Surrogate-model predictions for real and hypothetical materials (not calculations)

Sn2As (I4/mmm)
functional: ML-r²SCAN+rVV10
−ε1/ε2 at 633 nm: 0.63

ordered Mo0.75W0.25Nb (#123)
functional: ML-r²SCAN
maximum plasma energy ħω_p: 8.03 eV

WBiRh2 (#59)
functional: ML-r²SCAN
interband ε2 at 1.5 eV: 32.3

Ga2TaV3O13 (#12)
functional: ML-r²SCAN
predicted min. direct gap: 2.66 eV

C20F16ClNO (#2)
functional: ML-r²SCAN + SOC
VB spin splitting: 0.00 meV

Ga2Ca7 (P-31m)
functional: ML-r²SCAN
maximum plasma energy ħω_p: 2.20 eV

GaScO3 (#11)
functional: ML-r²SCAN
electron polaron coupling constant α: 1.78

NiAlW2O8 (P2)
functional: ML-r²SCAN+U
stiffness coefficient c11: 330 GPa

Hf5P4 (#12)
functional: ML-r²SCAN
F_vib(600 K): -133 meV per atom

Hg(HF)2(SbF6)2 (#2)
functional: ML-r²SCAN+rVV10 shifted to the HSE06 gap
νd: 68

Zr2IrZnC (#123)
functional: ML-r²SCAN
mean interband ε″ (800–2500 nm): 23.4

La2Sc7Ta2SbC9 (#123)
functional: ML-r²SCAN
unscreened free-electron (Drude) plasma energy: 2.73 eV